Ca₃Zn₂O₅ [R-3m] / ML-r²SCAN / bulk modulus 134 GPa
Cs2NaBrF6 [I4/mmm] / ML-r²SCAN (remark: without LO-TO splitting) / highest zone-center phonon 493 cm⁻¹